Learned estimates of DFT results for possibly hypothetical materials (not simulated directly):

ML-HSE06 + SOC predicts that the InAlAs (In content 6.25%)/GaP heterojunction on a (001) In0.375Ga0.625As substrate (remark: this method failed a lab check) has a conduction band discontinuity ΔE_c (positive if higher in the second layer) of -0.3 eV.
ML-r2SCAN+rVV10 predicts that bilayer PdI2O6 (remark: this method failed a lab check) has a work of separation of 0.80 J m⁻².
ML-r2SCAN meta-GGA predicts that Pb4Al6O13 in I-43m, #217 has a conduction-band effective mass of 0.6 m_e.
ML-r2SCAN+rVV10 predicts that V2Se3 in C2/m, #12 has a static k value of 22.
ML-r2SCAN+rVV10 with HSE06 band edges predicts that LaNi2(111)/HfS2(0001) (remark: this method failed a lab check) has a φ_Bn of 0.2 eV.
ML-r2SCAN meta-GGA predicts that amorphous Si0.46Ti0.42Zr0.12O2 (remark: a learned potential made the glass) has a static dielectric constant of 11.
ML-r2SCAN+rVV10 predicts that amorphous Hf0.55B0.13C0.18N0.14 (2.307 g/cm3) (remark: a learned potential made the glass) has an elastic modulus (E) of 188 GPa.
an ML model of a learned potential predicts that amorphous As39Ge11Se50 has a density (d) of 4.2 g/cm3.
ML-r2SCAN+rVV10 with HSE06 band edges gives NbAs(001)/ZnGa2S4(100) (remark: this method failed a lab check) a φ_Bn of 1.8 eV.
ML-PBEsol + SOC predicts that AgGaSn in P63mc, #186 has a bulk resistivity at room temperature of 18 uOhm cm.
ML-r2SCAN+rVV10 gives Pa3OI7 in P3m1 a conduction-band effective mass of 4 m_e.
ML-r2SCAN+rVV10 predicts that the ML HfSe2/Ni(111) interface has an ideal work of separation (unrelaxed) of 1.1 J m⁻².
ML-r2SCAN+rVV10 predicts that Ce(111) on ZrO2-ended BaZrO3(001) (remark: this method failed a lab check) has a work of separation of 1.5 J m⁻².
ML-r2SCAN meta-GGA gives UHf4O5 in R-3m, #166 a ΔE_f of -2.7 eV atom⁻¹.
ML-r2SCAN meta-GGA gives the V_Ba⁰ defect in BaYIO6 in Pnma, #62 (Ba-rich) a ΔE_f of 11.1 eV.
ML-r2SCAN+rVV10 with HSE06 band edges predicts that Im-3m Nb(110) on Fm-3m NaBr(100) (remark: this method failed a lab check) has a φ_Bn of 1.0 eV.
ML-HSE06 hybrid DFT predicts that Ac3Fe2NiBiB2O12 in Pnma, #62 has an electronic part of the relative permittivity (ε_el) of 4.3.
ML-r2SCAN meta-GGA gives the (1 0 0) surface plane of CuBe2GaS4 in I-42m, #121 an ionization potential (IP) of 5.7 eV.
ML-r2SCAN meta-GGA gives Nd3CuNi3Sn7Ir2Rh2 in P-3m1, #164 a ΔE_f of -0.6 eV atom⁻¹.
ML-r2SCAN meta-GGA predicts that LiCu2Ga4 in P4/mmm has a B_0 of 83 GPa.
ML-HSE06 hybrid DFT predicts that Cs3Mg2H7 in Cmcm has an estimated band-gap energy of 4.1 eV.
an ML model of a learned potential gives amorphous Si61Ta36Ti3 oxide a density (d) of 3.9 g/cm3.
ML-r2SCAN+rVV10 with HSE06 band edges gives the Ir_Cd defect in ordered CdTe0.25Se0.75 in Pmm2, #25 (in the growth that favours it most) (remark: further charges may be stable) a formation energy ΔE_f with the Fermi level at the center of the bandgap of 2.1 eV.
ML-r2SCAN meta-GGA predicts that TaPt3 in I4/mmm, #139 has a ΔE_f of -0.8 eV atom⁻¹.
ML-r2SCAN with HSE06's shift gives amorphous La0.21Ta0.09Se0.7 (remark: a learned potential made the glass; this method failed a lab check) an estimated optical gap E_opt from Tauc extrapolation of 2.0 eV.
ML-r2SCAN meta-GGA gives TlLiY2S4 in Cmcm a ΔE_f of -1.9 eV atom⁻¹.
ML-r2SCAN+rVV10 predicts that Fr2PbI3F in Pnma, #62 has a conduction-band effective mass of 0.6 m_e.
ML-r2SCAN meta-GGA predicts that amorphous SiO2/HfO2 with an oxide layer of 50% Dy and 50% Ce (remark: a learned potential made the glass; this method failed a lab check; the HfO2 is largely crystalline) has a gate threshold voltage shift of -0.45 V.
ML-HSE06 hybrid DFT gives amorphous Sc-Si-Ta-O (cation ratio Sc:Si:Ta = 56:23:21) (remark: a learned potential made the glass) an estimated E_g including tail states of 5.2 eV.
ML-r2SCAN+rVV10 with HSE06 band edges predicts that BiOBr(001)/InP(100) has a valence band discontinuity ΔE_v (positive if higher in the film) of -2.8 eV.
ML-r2SCAN meta-GGA gives Hf9Pt2C6 in P-31m, #162 a B_0 of 191 GPa.
ML-r2SCAN+rVV10 predicts that CdBe2Se3 in Cc, #9 has a κ_L (avg., isotopically pure, 300 K, r2SCAN-BTE) of 9 W m-1 K-1.